## Ga9Bi2SbO18 [Pmn21], (010) surface
ML-r2SCAN+rVV10 results
ionization potential: 6.47 eV

## (2$\bar{1}$$\bar{1}$2)-oriented SrCrIrO$_{6}$ surface [P312]
ML-r²SCAN results
surface energy γ: 0.75 J/m^2